Formula	Symmetry	Theory	Mean atomic volume [Å3/atom]
rhombohedral TiCrFe4Se8	#160	ML-r²SCAN	20.6